These calculated values have been blurred a little, so none is exact

approximate HSE06 gives the Y_Hf-Y_Hf complex in polar orthorhombic HfO2 a transition level for 0/-2 relative to the VBM of 0.97 eV.